Values estimated by a neural network.

ML-DFT-r2SCAN run on trigonal Hf₂CoIr₃ (P3₁21) finished: imaginary dielectric function ε_2 (interband only) at 0.5 eV = 65